Rough figures, taken from calculations and perturbed at random

α-Al2O3, Si_Al substitutional defect adjacent to one Zn atom in place of a host Al atom by approximate HSE06 (remark: some electrons of Si_Al–Zn_Al(-4) may be the host's own; Si_Al–Zn_Al(-4) may not be converged) => -2/-4 ionization level above the VBM 8.45 eV
monoclinic HfO2 (P21/c), one C atom in place of a host O atom adjacent to a single Cu interstitial by approximate HSE06 (remark: a level of C_O–Cu_i may be missing) => equilibrium binding energy at mid-gap 1.59 eV